compound, theory, free energy of grain boundary segregation [eV]
magnesium in hexagonal close-packed cobalt at 600 K, ML-r2SCAN, -0.5